Estimates, from a fitted model

Columns: ML-estimated melting temperature T_m [K]; ML-estimated compression modulus [GPa]; ML-estimated thermal conductivity [W/(m K)]; ML-estimated volume per atom [Å³]; ML-estimated enthalpy of formation [eV/atom]
SmS5 | 909 29.3 1.7 23 -1.04
Gd2Al3GeF11 | 953 51 1.5 14.8 -3.47
TaH5 | 499 57 19 7.3 0.09
Si7Rh3 | 1567 178 15 14.5 -0.48
Ag4SnGe2SeS6 | 930 42.2 0.21 22 -0.34
IS | 350 9.1 1.4 35 0.05
TeI3 | 499 10.6 0.62 41 -0.13
Na3AuO3 | 992 46.9 2.2 14.3 -1.25
LuZn22 | 922 85 54 15.5 -0.14
Cs4Ca3Be2F14 | 1060 39.1 1.0 17.4 -3.65
strontium scandate | 2392 151 4.5 12.6 -3.73
AlPt2Zr | 1951 187 14 16.6 -1.10
Ni3Al2Se2 | 1173 91 10 15.0 -0.58
InZn | 472 53 100 20 -0.04
orthorhombic SrAs2S4 (Pbcn) | 871 26.2 1.1 25 -0.81
Sm26Al9Ru8 | 1105 63 1.0 26 -0.42